| Crystal | Symmetry | Case | Method | Enthalpy of solution from the pure element [eV] |
|---|---|---|---|---|
| Al (aluminum) | P63/mmc | Nb at infinite dilution | ML-r²SCAN | -1.0 |